# Machine-learning estimates for known or invented materials

We ran ML-r2SCAN+rVV10 on PtC2S6 in C2 and found that its atomisation energy per atom is 4.44 eV/atom.

When AgSc2PtSn in P-6m2 is calculated with ML-DFT-r2SCAN, the minimum Drude plasma frequency over polarization directions is 2.67 eV.

We ran ML-DFT-HSE06 on an As-for-Se substitution in AgCuCdSiSe4 in I-4 (remark: further charges may be stable) and found that its donor ionization energy (0/+1) is 1.37 eV.

We ran ML-DFT-r2SCAN on Y3Rh4Tl in Pm and found that its imaginary part of the interband dielectric function at 1.5 eV is 29.2.

We ran ML-DFT-r2SCAN on MgCuCa in P-4m2 and found that its mass density is 3.05 g/cm³.

When Cs4Cd2GaVSe8 in C2 is calculated with ML-DFT-HSE06, the α_e is 66.6 Å³ per formula unit.

We ran ML-DFT-r2SCAN on SbPd3Ag4 in I4/mmm and found that its DFT+SOC formation energy is -0.08 eV/atom.

We ran ML-r2SCAN with HSE06 band edges on a La-for-Ca substitution in Ca3SiO in Pnma (in the growth environment that most promotes this defect) (remark: further charges may be stable) and found that its energy of formation for net charge 0 with the electron chemical potential at the VBM is 0.71 eV.

We ran ML-DFT-r2SCAN on NdPdZn in P-62m and found that its binding energy per atom relative to free atoms (SOC included) is 3.88 eV/atom.

We ran ML-r2SCAN+U on SrCeTi2O6 in I-42m and found that its elastic modulus c44 is 87.5 GPa.

When Zr2Mn3Si3As2 in Pm-3 is calculated with ML-DFT-r2SCAN, the reflectance at a wavelength of 633 nm is 50.7 %.

When PbFeO3 in Amm2 is calculated with ML-r2SCAN shifted to the HSE06 gap, the n(0) is 2.68.